BaHfWO₆ (space group P2₁2₁2₁, no. 19); ML-r2SCAN; DOS effective mass md* of the conduction band 5.7 m₀
CsNaMnTe₂ (space group I-4m2, no. 119); ML-r2SCAN+rVV10; DOS effective mass md* of the conduction band 2.65 m₀